Properties predicted by machine learning for known or invented materials (not simulated directly)

Task: estimate the ML-r2SCAN+rVV10 with HSE06 band edges result for the P-31m CdAs2O6(10-11)/Fd-3m CoCr2O4(110) heterojunction.
Answer: VBO (film − the substrate) -2.09 eV

Task: estimate the ML-r2SCAN+rVV10 with HSE06 band edges result for P42/nmc HgI2(001) on I41/a SrWO4(001).
Answer: VBO (film − the substrate) 1.83 eV